Surrogate-model predictions

baddeleyite-type HfO2, Re_Hf substitutional defect with substitutional N on the O site as its nearest neighbour
functional: ML-HSE06
defect-pair binding energy for N_O(-1) + Re_Hf(+1) → N_O–Re_Hf(0): 0.75 eV